Rb2CoCl5 (space group Pmmm, No. 47) by ML-r2SCAN+U+rVV10 => ΔH_f -1.53 eV per atom
Cr3Ga/c-BN(110) Schottky contact by ML-r2SCAN with HSE06 band edges (remark: this method failed a lab check) => barrier height Φ_Bn 3.12 eV
Hg4MgS5 (space group I-4m2, No. 119), S monovacancy (V_S) by ML-r2SCAN with HSE06 band edges (remark: further charges may be stable) => acceptor ionization energy (0/-1) 1.17 eV
Ba6Al2O (space group Fm-3m) by ML-r2SCAN+rVV10 => ΔH_f -0.70 eV per atom
InP–Zn0.4375Cd0.3125Mg0.25Se0.625Te0.375 heterointerface (substrate: GaAs(001)) by ML-HSE06 + spin-orbit coupling (remark: this method failed a lab check) => valence-band offset (InP minus Zn0.4375Cd0.3125Mg0.25Se0.625Te0.375) -0.03 eV
Sc7O4(PO4)4 (space group P-1, No. 2) by ML-r2SCAN+U => compression modulus 134 GPa
Te dissolved in Ru at 850 K by ML-DFT-r2SCAN => free energy of solute segregation to grain boundaries -1.00 eV
NaTlSe3Br3Cl11 (space group P-43m, No. 215) by ML-r2SCAN+rVV10 => estimated bandgap 2.15 eV
Co2ZnV (space group Fm-3m, No. 225) by ML-DFT-PBEsol => compression modulus 224 GPa
Ti4FeO2 (space group P63/mmc), (10-10) surface by ML-DFT-r2SCAN => workfunction 3.63 eV
LiLuO2 (space group P41212, No. 92) by ML-DFT-r2SCAN => m_h* 3.17 m₀
Hg0.25Mg0.75S0.75Te0.25/Zn0.5625Cd0.1875Mg0.25S0.4375Se0.125Te0.4375 on Zn0.75Cd0.25Se(001) by ML-HSE06 + spin-orbit coupling (remark: this method failed a lab check) => conduction-band offset (Zn0.5625Cd0.1875Mg0.25S0.4375Se0.125Te0.4375 minus Hg0.25Mg0.75S0.75Te0.25) 0.53 eV
RbNbV2O8 (space group Pnma, No. 62) by ML-DFT-r2SCAN => estimated bandgap 3.02 eV
melt-quenched amorphous (In2O3)0.389(ZnO)0.278(HfO2)0.167(SiO2)0.167 by ML-r2SCAN+rVV10 (remark: a learned potential made the glass) => energy of formation ΔE_f -2.18 eV per atom
CoTiSe2 (space group R3m) by ML-DFT-r2SCAN => ΔH_f -0.83 eV per atom
amorphous Ge17Si7As76 by an ML model of a learned potential => volumetric mass density 4.51 g/cc